Estimates, from a fitted model

Each compound, then its ML-estimated lattice thermal conductivity [W/(m K)]
Ga2TeOs is 2.88
AlMoTe2 is 4.94
Ag0.9InMg0.1Sb2 is 0.87
Si2.94Ge0.06Ru is 7.7
CaAg0.48Li0.52P is 2.48
TlIn0.36Al0.64Te2 (No. 122) is 0.360
Hf2InSb3 is 2.69
CdAg4Se3 is 0.267
Cu0.006Bi2S3Ag0.004 is 0.99
CaBa4In2Sb6 is 0.70
Cu0.01As0.15Bi1.85S3 is 0.75
Na5Al2Sb6 (No. 55) is 0.88
HfCoAl is 8.4
TbCrSb is 4.64
GeIn3SbTe7 is 0.60
KSn3Ge3 is 1.68
CeAs2Pd is 2.71
Ba4Ge3Se5S5 is 0.76
Cu0.9Ag0.1InTe2 is 3.02
P3m1 HfTeSe is 2.73
P-3m1 EuBe2Sb2 is 6.7
ErAsNi is 4.46
GdCd2Sb2 is 1.66
AgGePt2 is 1.40